These calculated values have been blurred a little, so none is exact

## monoclinic ZrO2, Sc-on-Zr substitution immediately neighbouring C occupying one O site
approximate HSE06 results
remark: C_O–Sc_Zr(+3) has rearranged away from the named sites
thermodynamic +3/+1 level above the valence band: 3.37 eV